Within ML-HSE06, on the structure from r2SCAN+U, langasite-type Ba3Fe3SbSi2O14 is found to have a high-frequency dielectric constant ε∞ of 3.40.